Estimates for ideal, clean interfaces

| formula | functional | remark | result |
|---|---|---|---|
| cubic Mo₃Ga(100)/cubic TiRe(100) interface | ML-predicted r2SCAN+rVV10 | - | work of separation per unit area 6.07 J m-2 |
| cubic V₃Sn(100)/tetragonal ZnAl₂Se₄(100) interface | ML-predicted r2SCAN+rVV10 | this method failed a lab check: work of separation | work of separation per unit area 1.64 J m-2 |
| orthorhombic Cu₂HgSiS₄(110)/orthorhombic Mg₂SiO₄(100) interface | ML-predicted r2SCAN+rVV10 | - | work of separation per unit area 0.64 J m-2 |
| rhombohedral Mo₃Te₄(101̄1)/cubic HfO₂(110) interface | ML-predicted r2SCAN+rVV10 | this method failed a lab check: work of separation | work of separation per unit area 0.67 J m-2 |
| P-3m1 Zr5Te6(10-11) on P63/mmc Ru(0001) | ML-predicted r2SCAN+rVV10 | - | work of separation per unit area 2.17 J m-2 |
| cubic Nb₃Sn(100)/cubic PrCd(110) interface | ML-predicted r2SCAN+rVV10 | - | work of separation per unit area 2.55 J m-2 |
| cubic Rb₂O(110)/orthorhombic Ba₂ZnAs₂(010) interface | ML-predicted r2SCAN+rVV10 | - | work of separation per unit area 0.61 J m-2 |
| TaN(112̄0) (P6̄2m)/orthorhombic Sn₂S₃(001) interface | ML-predicted r2SCAN+rVV10 | this method failed a lab check: work of separation | work of separation per unit area 0.41 J m-2 |
| orthorhombic Sr₃Sn₂O₇(100)/cubic MgS(100) interface | ML-predicted r2SCAN+rVV10 | - | work of separation per unit area 0.64 J m-2 |
| rhombohedral BaSiF₆(112̄0)/orthorhombic Te₂SO₇(010) interface | ML-predicted r2SCAN+rVV10 | - | work of separation per unit area 0.19 J m-2 |
| cubic ScNi₂(111)/rhombohedral CuGaO₂(011̄2) interface | ML-predicted r2SCAN+rVV10 | this method failed a lab check: work of separation | work of separation per unit area 2.31 J m-2 |
| tetragonal Hf₃Si₂(111)/tetragonal RbAlF₄(100) interface | ML-predicted r2SCAN+rVV10 | this method failed a lab check: work of separation | work of separation per unit area 0.95 J m-2 |
| P-6m2 WN(0001) on Pnma TcP3(100) | ML-predicted r2SCAN+rVV10 | this method failed a lab check: work of separation | work of separation per unit area 4.22 J m-2 |
| cubic TaN(100)/cubic MgPd(100) interface | ML-predicted r2SCAN+rVV10 | - | work of separation per unit area 2.81 J m-2 |
| Pm-3m RuAl(100) on Fm-3m K2Se(111) | ML-predicted r2SCAN+rVV10 | this method failed a lab check: work of separation | work of separation per unit area 1.12 J m-2 |
| cubic Ta(110)/orthorhombic TiB(210) interface | ML-predicted r2SCAN+rVV10 | - | work of separation per unit area 4.68 J m-2 |
| cubic ZrRu(110)/hexagonal Os(0001) interface | ML-predicted r2SCAN+rVV10 | - | work of separation per unit area 4.91 J m-2 |
| N-terminated tungsten carbide-type TaN(0001) covered by Ir(111) | ML-predicted r2SCAN+rVV10 | this method has passed no lab check, and failed one on pairs that react | interface separation energy 2.52 J m-2 |
| orthorhombic YGe(111)/tetragonal FePd(101) interface | ML-predicted r2SCAN+rVV10 | - | work of separation per unit area 2.67 J m-2 |
| Fm-3m Au(111) on Pm-3m TmIn3(100) | ML-predicted r2SCAN+rVV10 | - | work of separation per unit area 2.34 J m-2 |
| hexagonal BeO(0001)A/orthorhombic RuAs₂(010) interface | ML-predicted r2SCAN+rVV10 | - | work of separation per unit area 1.16 J m-2 |
| cubic LaRh₂(100)/tetragonal In(001) interface | ML-predicted r2SCAN+rVV10 | - | work of separation per unit area 2.6 J m-2 |
| tetragonal Ta₃B₂(110)/hexagonal HfB₂(101̄1) interface | ML-predicted r2SCAN+rVV10 | - | work of separation per unit area 5.07 J m-2 |
| cubic PrPt₂(111)/cubic Cu(100) interface | ML-predicted r2SCAN+rVV10 | - | work of separation per unit area 2.88 J m-2 |
| tetragonal ZrH₂(112)/orthorhombic TlF(100) interface | ML-predicted r2SCAN+rVV10 | this method failed a lab check: work of separation | work of separation per unit area 0.73 J m-2 |
| orthorhombic Pd₂B(110)/rhombohedral BaTiF₆(112̄0) interface | ML-predicted r2SCAN+rVV10 | this method failed a lab check: work of separation | work of separation per unit area 0.44 J m-2 |
| orthorhombic Ti₉Se₂(100)/cubic Cs₂PbCl₆(110) interface | ML-predicted r2SCAN+rVV10 | this method failed a lab check: work of separation | work of separation per unit area 2.55 J m-2 |
| orthorhombic P(010)/tetragonal HgCdTe₂(001) [zincblende (100)] interface | ML-predicted r2SCAN+rVV10 | - | work of separation per unit area 0.28 J m-2 |
| orthorhombic Cu₃Al(100)/cubic Ar(110) interface | ML-predicted r2SCAN+rVV10 | this method failed a lab check: work of separation | work of separation per unit area 0.17 J m-2 |
| hexagonal Ti(101̄0)/cubic Pt(100) interface | ML-predicted r2SCAN+rVV10 | - | work of separation per unit area 6.47 J m-2 |
| Pnma YScO3(100) on Pnma NaMgF3(010) | ML-predicted r2SCAN+rVV10 | - | work of separation per unit area 1.12 J m-2 |
| orthorhombic PtSi(100)/hexagonal Hf(101̄1) interface | ML-predicted r2SCAN+rVV10 | - | work of separation per unit area 4.17 J m-2 |